Ti<sub>3</sub>Nd<sub>3</sub>O<sub>8</sub>Sb<sub>2</sub> [P2<sub>1</sub>/m, no. 11] by ML-r2SCAN+U (remark: 4f levels left out) => estimated least direct gap 0.6 eV
CeNBr [Imma, no. 74] by ML-r2SCAN meta-GGA => estimated least direct gap 1.4 eV
Sr<sub>9</sub>As<sub>2</sub>Te<sub>6</sub> [Cmcm, no. 63] by ML-HSE06 hybrid DFT => estimated least direct gap 1.6 eV
Y<sub>4</sub>Na<sub>5</sub>Si<sub>4</sub>O<sub>16</sub>F [I-4, no. 82] by ML-HSE06 hybrid DFT => estimated least direct gap 6.7 eV
Ni<sub>3</sub>ZnZr<sub>4</sub>La<sub>8</sub>O<sub>24</sub> [P1, no. 1] by ML-HSE06 hybrid DFT => estimated least direct gap 4.9 eV
MoMgN<sub>2</sub> [R3m, no. 160] by ML-r2SCAN meta-GGA => estimated least direct gap 1.8 eV
SrGaPS [P3m1, no. 156] by ML-r2SCAN+rVV10 => estimated least direct gap 1.4 eV
ScB3Se6 [P-6c2] by ML-r2SCAN+rVV10 => estimated least direct gap 1.5 eV
Cd<sub>2</sub>Rb<sub>2</sub>Si<sub>2</sub>O<sub>7</sub> [Cmcm, no. 63] by ML-HSE06 hybrid DFT => estimated least direct gap 4.3 eV
Bi<sub>3</sub>Sr<sub>2</sub>SbO<sub>8</sub> [C2/m, no. 12] by ML-r2SCAN+rVV10 => estimated least direct gap 1.9 eV
TcTl<sub>2</sub>ThSe<sub>4</sub>Br<sub>2</sub> [P2<sub>1</sub>/c, no. 14] by ML-r2SCAN+rVV10 => estimated least direct gap 1.2 eV
MoNi<sub>2</sub>Cl<sub>6</sub> [P-3, no. 147] by ML-r2SCAN+U => estimated least direct gap 2.3 eV